Values estimated by a neural network for possibly hypothetical materials.

Calculations on Ag3IrO4 [P4122] with ML-r2SCAN yield a static relative permittivity of 17.4.

With ML-r²SCAN+rVV10, we obtain for Mg3Zn4Co3Te4S6 [C2/c] a static relative permittivity of 10.0.

Calculations on Ti2Pb3O10 [Cmm2] with ML-r2SCAN yield a static relative permittivity of 57.6.

Calculations on AlBiI6 [P-1, triclinic] with ML-r²SCAN and r²SCAN+rVV10 yield a static relative permittivity of 9.3.

Calculations on LaP4S6Te2Tl [Fm-3m, cubic] with ML-r²SCAN and r²SCAN+rVV10 yield a static relative permittivity of 13.1.

Calculations on Ag3P7Si [P21/m, monoclinic] with ML-r2SCAN yield a static relative permittivity of 14.0.

With ML-r²SCAN and HSE06, we obtain for Ca3F24Rh2Sn2Xe5 [Fdd2, orthorhombic] a static relative permittivity of 6.10.

Calculations on BaBi2O4 [C2/m, monoclinic] with ML-r²SCAN and r²SCAN+rVV10 yield a static relative permittivity of 18.6.

With ML-r²SCAN+rVV10 and HSE06, we obtain for Al8SSi4Te3 [Pm, monoclinic] a static relative permittivity of 10.9.

With ML-r²SCANh, we obtain for Cd2Mg4Se9Te3Zn6 [P1, triclinic] a static relative permittivity of 8.6.

With ML-r2SCAN, we obtain for Al4O24S3Se3 [Aea2, orthorhombic] a static relative permittivity of 5.76.

Calculations on CeTh3P16O48 [P-1] with ML-r2SCAN yield a static relative permittivity of 7.2.

Calculations on Be2F8KNa3 [Cmcm, orthorhombic] with ML-r2SCAN yield a static relative permittivity of 6.53.

Calculations on KLiTe3Th [Cmcm, orthorhombic] with ML-r²SCAN+rVV10 yield a static relative permittivity of 12.5.

Calculations on Mg3(PO4)2 [P-1] with ML-r2SCAN yield a static relative permittivity of 6.33.

With ML-HSE06, we obtain for Cs2Li4Lu4O9 [C2/m, monoclinic] a static relative permittivity of 14.6.

Calculations on Li3Mg2SbO6 [P3112] with ML-r2SCAN yield a static relative permittivity of 12.3.

With ML-r2SCAN, we obtain for La3As2O7Br [C2] a static relative permittivity of 16.3.

With ML-PBEsol+U, we obtain for Ca2IrO6Te [C2/m, monoclinic] a static relative permittivity of 18.8.

With ML-HSE06, we obtain for MgNa4O12P3Tl [R3c, rhombohedral] a static relative permittivity of 9.7.

Calculations on H6MnO16Se4 [P21/c, monoclinic] with ML-r²SCAN+U+rVV10 and HSE06 yield a static relative permittivity of 5.62.

Calculations on Ba3O8Ru2 [C2/m, monoclinic] with ML-r²SCAN0 yield a static relative permittivity of 17.7.

Calculations on As4BeMgSi2 [I-4, tetragonal] with ML-r2SCAN yield a static relative permittivity of 11.1.

With ML-r²SCAN and r²SCAN+rVV10, we obtain for KLiMgTe2 [I-4m2, tetragonal] a static relative permittivity of 8.9.